{"formula": "Ca3Zr2TiCu10Pd20", "sg": "Pmmm, orthorhombic", "xc": "ML-r2SCAN meta-GGA", "absorptive part of the interband relative permittivity at 5 eV": 6.1}